We used a machine-learned model to estimate what the named method would give for every value below; these are not calculations or measurements. Some random noise has been added.

Property: pair binding strength (energy by which the neutral pair lies below its separate neutral constituents); system: the 1NN complex of a single Ru atom replacing Ge with one W atom in an interstitial position in germanium; ML-predicted HSE06 value: 1.83 eV.
The predicted pair binding strength (energy by which the neutral pair lies below its separate neutral constituents) for a single B interstitial directly beside a single F atom replacing O in ZnO (P63mc), using ML-predicted HSE06, is -0.1 eV.
In this work, the neutral-pair binding energy for Co on the Si sublattice immediately neighbouring the Cl_Si substitutional defect in silicon at the ML-predicted HSE06 level is 2.0 eV.
At the ML-predicted HSE06 level, the defect-defect binding energy for P on the Se sublattice immediately neighbouring an extra Nb atom on the monolayer in monolayer WSe2 (remark: all defects neutral) is 1.7 eV.
For an overlayer of Mo(110) on CaO(110) (rock salt structure) with an amount of B equivalent to 3/4 ML at the buried interface (remark: this method failed a lab check: a work of adhesion's change between two substrates), the relaxed work of separation at the ML-predicted r2SCAN+rVV10 level of theory is about 3.1 J/m2.
The ML-predicted r2SCAN value of the interface segregation energy for the ErS/SiGe(110) heterointerface hosting Ga occupying one Si site (remark: an idealized interface) is about -0.8 eV.
If you need the interface segregation energy for an interstitial Na atom placed at the Hf3Si2-on-Si(001) interface (remark: an idealized interface), ML-predicted r2SCAN gives -1.3 eV.
At the ML-predicted r2SCAN level, the relaxed film-substrate work of separation for CuPd(110)/In2O3(110) (bixbyite structure) with Ti impurities at 1.2e15 cm⁻² between film and substrate (remark: not checked against measurements) is 3.09 J/m2.
The short answer is that the ML-predicted HSE06 pairwise binding energy for a defect pair in Ge (Fd-3m) with one Li atom in place of a host Ge atom next to La substituting for Ge (remark: all defects neutral) is 2.3 eV.
Property: minimum segregation energy (interface minus semiconductor interior, at the most favourable site); system: Gd (hcp) on Si(001) with Be on the Si sublattice at the interface (remark: an idealized interface); ML-predicted r2SCAN value: about -2.35 eV.
For an extra Ta atom between lattice sites held at a vacancy whose nearest neighbours include two Ga in Ge (Fd-3m), the ML-predicted HSE06 sequential binding energy (energy with which the preformed neutral cluster holds one further neutral interstitial) is about 3.4 eV.
System: Na at an interstitial site at the interface of Si(001) with an overlayer of HfGe2 (C49) (remark: an idealized interface); functional: ML-predicted r2SCAN; dopant segregation energy: -1.2 eV.
Modelling Cu (fcc) on Si(111) with one Hf atom in an interstitial position at the interface (remark: an idealized interface) with ML-predicted r2SCAN, one finds that the dopant segregation energy (best interface site relative to the semiconductor interior, negative if the interface is preferred) is -1.2 eV.
The value we adopt for the ML-predicted HSE06 defect-pair binding energy (all species neutral, positive for attraction) of interstitial Ti as a nearest neighbour of Pt on the Zr sublattice in ZrO2 is 6.4 eV.
With ML-predicted r2SCAN+rVV10, the relaxed separation work (lower of the values for leaving the impurity on the film or on the substrate) for Ga(010) in contact with molybdenum disilicide-type WSi2(001) across an interface containing 4.3e14 F atoms per square centimetre (remark: this method has passed no lab check, and failed one on pairs that react) is 1.2 J/m².
Modelling a single Ta interstitial in the interfacial region of amorphous Sc0.8Y0.2O1.5/Si(001) (remark: an idealized interface; a learned potential made the glass) with ML-predicted r2SCAN, one finds that the segregation energy (energy change on moving the dopant from inside the semiconductor to its most stable interface site) is 0.4 eV.
At the ML-predicted HSE06 level, the defect binding energy (pair and separate parts all uncharged, positive means bound) for La2O3 with the Ru_i defect sitting right next to As substituting for O is 3.44 eV.
